Approximate values from a learned model for known or invented materials.

Q: What does ML-r2SCAN on a learned potential's paths give for tantalum diffusion via vacancies in Ni9TaGe2 (P4/mmm) (path: the easiest)?
A: The E_mig is 2.71 eV.

Q: What does ML-r2SCAN+rVV10 with HSE06 band edges give for LaPO4(010) with a Rh(111) overlayer?
A: The n-type SBH is 3.99 eV.

Q: What does ML-r2SCAN+rVV10 give for amorphous Sn21.5Zn8.8Hf4.7In1.5O63.5 (remark: a learned potential made the glass)?
A: The Young's modulus (Y) is 125 GPa.

Task: estimate the ML-DD-RSH-CAM result for a H_{i} center in ZnHgSe2 (Pna2_1) (remark: further charges may be stable).
Answer: charge-state transition level (+1/0) referenced to the VBM 1.44 eV

Q: What does ML-r2SCAN with hybrid band edges give for a film of amorphous Zn0.8Mg0.2O1.6N0.4 on GaN (remark: a learned potential made the glass; this method failed a lab check)?
A: The CBO (Zn0.8Mg0.2O1.6N0.4 − GaN) is 0.40 eV.

Task: estimate the ML-r2SCAN+rVV10 result for SrBa2Br6 (Fmmm) (T = 300 K).
Answer: phonon thermal conductivity of the isotopically pure crystal 0.82 W m⁻¹ K⁻¹

Q: What does an ML model of a learned potential give for amorphous Ge35Te51S14?
A: The ρ is 4.87 g/cc.

Q: What does ML-DFT-r2SCAN give for the Al(Nb) alloy at 900 K?
A: The free energy of grain boundary segregation is -0.36 eV.

Q: What does ML-DFT-r2SCAN give for the RhGe/ZnO(0001) metal-semiconductor junction?
A: The interface energy E_int is 1.51 J m-2.

Task: estimate the ML-r2SCAN with HSE06 band edges result for a S_{i} center in BeZn4S5 (I-4m2) (at the allowed chemical potentials that minimize its formation energy) (remark: further charges may be stable).
Answer: formation energy for E_F in the middle of the band gap 2.56 eV

Task: estimate the ML-r2SCAN with HSE06 band edges result for Gd on GaN(10-10) (remark: this method failed a lab check; 4f levels left out).
Answer: n-type SBH 0.70 eV

Q: What does ML-DFT-r2SCAN give for WUO6 (P2_1/c)?
A: The hole effective mass is 3.8 m_0.

Task: estimate the ML-r2SCAN with HSE06 band edges result for an Al_{Ti} center in TiZrO4 (P2/c) (remark: further charges may be stable).
Answer: charge-state transition level (0/-1) referenced to the VBM 0.95 eV

Task: estimate the ML-DFT-r2SCAN result for GaIn9La2N12 (Pmn2_1).
Answer: electronic part of the relative permittivity (ε_el) 7.85

Task: estimate the ML-r2SCAN+rVV10 result for amorphous Si15.8B12.5In8.5O63.2 (remark: a learned potential made the glass).
Answer: Young's modulus (Y) 57 GPa

Task: estimate the ML-r2SCAN+rVV10 with HSE06 band edges result for YVO4(100) with a Rh(111) overlayer.
Answer: n-type SBH 0.66 eV

Q: What does ML-r2SCAN+U+rVV10 and HSE06 give for RhOF (Cmcm)?
A: The total (electronic + ionic) dielectric constant is 8.1.

Q: What does ML-r2SCAN+rVV10 give for monolayer SnO on CuZn(110)?
A: The unrelaxed interfacial cleavage energy is 0.91 J m-2.

Task: estimate the ML-DFT-r2SCAN result for the (10-13) face of Os6V2C (P-3m1).
Answer: workfunction 5.00 eV

Q: What does ML-DFT-r2SCAN give for the a-SiO2/a-HfO2 interface with Li–Ce oxide interlayer (cation ratio 75:25) (remark: a learned potential made the glass; this method failed a lab check; the HfO2 is largely crystalline)?
A: The change in threshold voltage is -0.840 V.

Task: estimate the ML-r2SCAN with hybrid band edges result for a film of amorphous Al0.9Tb0.1O1.5 on 4H-SiC (remark: a learned potential made the glass; this method failed a lab check; 4f levels left out).
Answer: CBO (Al0.9Tb0.1O1.5 − 4H-SiC) 0.95 eV

Q: What does ML-r2SCAN+U+rVV10 give for FeSeF7 (P2_1/c)?
A: The heat of formation is -2.16 eV atom⁻¹.

Q: What does ML-r2SCAN+rVV10 with HSE06 band edges give for fcc Al(100) on top of PbFCl-type LaSF(001) (remark: this method failed a lab check)?
A: The n-type SBH is -0.23 eV.

Task: estimate the ML-DFT-r2SCAN result for CoGaB glass (atomic ratio Co:Ga:B = 92:4:4) (remark: a learned potential made the glass).
Answer: ρ 8.77 g/cc